These calculated values have been blurred a little, so none is exact

| Crystal | Symmetry | Case | Method | Remark | Result |
|---|---|---|---|---|---|
| alpha-SnO | P4/nmm | F on O's site next to interstitial H | approximate HSE06 hybrid DFT | - | binding energy E_b for neutral defects (positive = bound) 0.58 eV |
| rutile GeO₂ | - | Al-on-Ge substitution complexed with a Si-on-Ge substitution (AlGe–SiGe) | approximate HSE06 hybrid DFT | - | binding energy E_b for Fermi energy at mid-gap (positive = bound) 0.07 eV |
| Si | Fd-3m | B migration by the vacancy mechanism, diamond-cubic, on Si's site, paired with a vacancy of Si, charge -1, unpaired electrons: 2 | approximate r2SCAN meta-GGA | - | 3D migration barrier 2.27 eV |
| beta-Ga₂O₃ | - | S-on-O substitution complexed with a native Ga interstitial (S(O)–Gaᵢ) | approximate HSE06 hybrid DFT | S_O–Ga_i(+5) may not be converged | binding energy E_b for (S(O)-Gaᵢ)⁵⁺ from S(O)²⁺ + Gaᵢ³⁺ (positive = bound) -1.04 eV |
| monoclinic ZrO₂ | - | Cl-on-O substitution complexed with an Y-on-Zr substitution (ClO–YZr) | approximate HSE06 hybrid DFT | - | binding energy E_b for Fermi energy at mid-gap (positive = bound) 0.35 eV |
| SiC | F-43m | P migration by the interstitial mechanism, 3C, charge +1, unpaired electrons: 2 | approximate HSE06 hybrid DFT | If the spin changes on the way, to 0 unpaired electrons, the barrier in HSE06 could be as low as 2.20 eV | 3D migration barrier 2.26 eV |
| wurtzite AlN | - | Si-on-Al substitution complexed with a Si-on-Al substitution (SiAl–SiAl) | approximate HSE06 hybrid DFT | - | binding energy E_b for (Si(Al)-Si(Al))⁰ from Si(Al)⁻ + Si(Al)⁺ (positive = bound) 0.85 eV |
| hexagonal GaN | - | C-on-N substitution complexed with a Mn-on-Ga substitution (CN–MnGa) | approximate HSE06 hybrid DFT | - | trap depth E_c − E_t (0/+) 1.72 eV |
| cubic CaF₂ | Fm3̄m, No. 225 | F vacancy (VF) | approximate HSE06 hybrid DFT | - | trap level E_t − E_v (-/0) 8.18 eV |
| monoclinic ordered Hf₀.₅Zr₀.₅O₂ | Pc, No. 7 | Sr-on-Hf substitution complexed with a Ta-on-Hf substitution (SrHf–TaHf), ordered alloy | approximate HSE06 hybrid DFT | the host may rearrange around Sr_Hf–Ta_Hf(+1) | trap depth E_c − E_t (-/+) 5.03 eV |
| beta-Si₃N₄ | - | C-on-Si substitution (CSi) | approximate HSE06 hybrid DFT | - | trap level E_t − E_v (0/+) 0.17 eV |
| bixbyite Sc₂O₃ | - | vacancy-assisted diffusion of substitutional C on O sites, net charge 0 | approximate HSE06 hybrid DFT | - | 3D migration barrier 2.63 eV |